Machine-learning estimates, not calculations

Q: What does estimated r²SCAN+rVV10 give for P4/mbm Ta3B2(110) on Fddd TiSi2(010)?
A: The interface separation energy is 4.05 J/m^2.

Task: estimate the estimated r²SCAN+rVV10 result for the orthorhombic hafnium monosilicide (110)/cubic PdCu3(100) interface.
Answer: interface separation energy 3.33 J/m^2

Q: What does estimated r²SCAN+rVV10 give for the hexagonal terbium(10-10)/hexagonal boron nitride (0001) interface (remark: this method failed a lab check: work of separation)?
A: The interface separation energy is 0.61 J/m^2.

Task: estimate the estimated r²SCAN+rVV10 result for the bcc lithium(110)/titanium dioxide (100) [P4_2/mnm] interface (remark: this method failed a lab check: work of separation).
Answer: interface separation energy 2.07 J/m^2

Q: What does estimated r²SCAN+rVV10 give for the orthorhombic Pd3Te2(110)/hexagonal cadmium sulfide (10-10) interface (remark: this method failed a lab check: work of separation)?
A: The interface separation energy is 0.78 J/m^2.

Q: What does estimated r²SCAN+rVV10 give for Pmmn Cu3Sn(100) on Fm-3m Co2FeAl(111)?
A: The interface separation energy is 3.36 J/m^2.

Q: What does estimated r²SCAN+rVV10 give for Cu3Au(111) on N-ended Ti3AlN(111) (antiperovskite structure) (remark: this method has passed no lab check, and failed one on pairs that react)?
A: The work of interfacial separation per unit area is 2.48 J/m^2.

Q: What does estimated r²SCAN+rVV10 give for the bcc sodium(100)/orthorhombic CaAg(001) interface?
A: The interface separation energy is 0.79 J/m^2.

Q: What does estimated r²SCAN+rVV10 give for the pyrochlore bismuth ruthenate (111)/hexagonal zinc sulfide (0001)A interface (remark: this method failed a lab check: work of separation)?
A: The interface separation energy is 1.34 J/m^2.

Task: estimate the estimated r²SCAN+rVV10 result for P21/c MoO2(10-1) on P63/mmc Dy(10-10).
Answer: interface separation energy 3.82 J/m^2

Task: estimate the estimated r²SCAN+rVV10 result for the hexagonal BaAg5(11-21)/A15 Nb3Te(100) interface.
Answer: interface separation energy 2.15 J/m^2

Q: What does estimated r²SCAN+rVV10 give for the tetragonal chromium dioxide (101)/hexagonal titanium(10-10) interface?
A: The interface separation energy is 5.73 J/m^2.

Q: What does estimated r²SCAN+rVV10 give for the tetragonal strontium hydride bromide (001)/PbFCl-type neodymium oxychloride (001) interface?
A: The interface separation energy is 0.56 J/m^2.

Q: What does estimated r²SCAN+rVV10 give for the tetragonal NbPd3(001)/η′-Cu6Sn5(001) interface?
A: The interface separation energy is 3.17 J/m^2.

Task: estimate the estimated r²SCAN+rVV10 result for the tetragonal bismuth oxytelluride (112)/rhombohedral KNdTe2(10-11) interface.
Answer: interface separation energy 0.49 J/m^2

Task: estimate the estimated r²SCAN+rVV10 result for the CsCl-type thorium monotelluride (111)/tetragonal Na2HgO2(001) interface (remark: this method failed a lab check: work of separation).
Answer: interface separation energy 2.33 J/m^2

Q: What does estimated r²SCAN+rVV10 give for the cubic BaNbO3(110)/cubic lanthanum monosulfide (100) interface?
A: The interface separation energy is 1.11 J/m^2.

Task: estimate the estimated r²SCAN+rVV10 result for the cubic aluminum arsenide (110)/tetragonal tin(IV) fluoride (001) interface.
Answer: interface separation energy 0.88 J/m^2

Task: estimate the estimated r²SCAN+rVV10 result for a niobium(110) coating on lead fluoride (110) (remark: this method failed a lab check: a work of adhesion's change between two substrates).
Answer: work of interfacial separation per unit area 1.34 J/m^2

Q: What does estimated r²SCAN+rVV10 give for P-3m1 SnS2(0001) on Fm-3m CeO2(111)?
A: The interface separation energy is 0.55 J/m^2.

Task: estimate the estimated r²SCAN+rVV10 result for Fe(110) on BiOCl(001) (matlockite structure) (remark: this method failed a lab check: a work of adhesion's change between two substrates).
Answer: work of interfacial separation per unit area 0.71 J/m^2

Q: What does estimated r²SCAN+rVV10 give for the hexagonal molybdenum diselenide (0001)/tetragonal Ba2ZrO4(110) interface?
A: The interface separation energy is 0.39 J/m^2.

Q: What does estimated r²SCAN+rVV10 give for the B2 PrMg(110)/tetragonal dititanium nitride (111) interface?
A: The interface separation energy is 2.43 J/m^2.

Task: estimate the estimated r²SCAN+rVV10 result for the trigonal CaCd2P2(10-11)/orthorhombic potassium triselenide (110) interface.
Answer: interface separation energy 0.56 J/m^2

Task: estimate the estimated r²SCAN+rVV10 result for the cubic Ba3SnO(100)/cubic cobalt disilicide (110) interface.
Answer: interface separation energy 2.03 J/m^2

Q: What does estimated r²SCAN+rVV10 give for Fm-3m GeTe(100) on C2/m Sb2AsS2(20-1)?
A: The interface separation energy is 0.4 J/m^2.

Task: estimate the estimated r²SCAN+rVV10 result for the cubic ZrMo2(100)/tetragonal iron platinum (101) interface.
Answer: interface separation energy 3.81 J/m^2

Q: What does estimated r²SCAN+rVV10 give for the cubic tantalum carbide (100)/B2 TiTc(111) interface?
A: The interface separation energy is 3.6 J/m^2.

Q: What does estimated r²SCAN+rVV10 give for the hexagonal beryllium(0001)/cubic scandium dodecaboride (111) interface?
A: The interface separation energy is 4.45 J/m^2.

Q: What does estimated r²SCAN+rVV10 give for the cubic niobium nitride (100)/ε-GaSe(0001) interface (remark: this method failed a lab check: work of separation)?
A: The interface separation energy is 0.77 J/m^2.

Task: estimate the estimated r²SCAN+rVV10 result for the CsCl-type thorium monotelluride (110)/cubic sodium fluoride (100) interface (remark: this method failed a lab check: work of separation).
Answer: interface separation energy 0.52 J/m^2

Q: What does estimated r²SCAN+rVV10 give for P4/mmm FeNi(101) on Fm-3m RbI(110) (remark: this method failed a lab check: work of separation)?
A: The interface separation energy is 0.49 J/m^2.